Estimated by a model fitted to DFT

Q: What does estimated DFT-HSE06 give for a complex of a S substitutional on N and a Ta substitutional on Si in sinoite (N<sub>2</sub>OSi<sub>2</sub>)?
A: The binding energy (positive = bound) for Fermi energy at the valence band edge is -0.71 eV.

Task: estimate the ML-DFT-HSE06 result for a complex of interstitial Ge and an interstitial N atom in Ge.
Answer: binding energy (positive = bound) for Fermi energy at the conduction band edge 1.64 eV

Q: What does surrogate DFT-HSE06 give for a complex of an interstitial C atom and an interstitial Co atom in Si?
A: The binding energy (positive = bound) for Fermi energy at mid-gap is 1.04 eV.

Q: What does surrogate DFT-HSE06 give for a complex of an As substitutional on N and an Y substitutional on Al in AlN (remark: shallow levels aren't counted)?
A: The (+1/0) CTL above the VBM is 1.59 eV.